1. tetragonal TaB3(1 1 2) slab (I4/mmm, no. 139): an ML model of the study of adsorption in HSE06+D4 (starting from r2SCAN's structures) adsorption energy E_ads of OH calculated using HSE06 with the D4 dispersion correction -1.19 eV
2. tetragonal Ti2NbGa2(3 0 1) slab (P4/mbm, no. 127): ML-BEEF-vdW, on RPBE's structures adsorption energy ΔE_N calculated with the BEEF-vdW functional -2.65 eV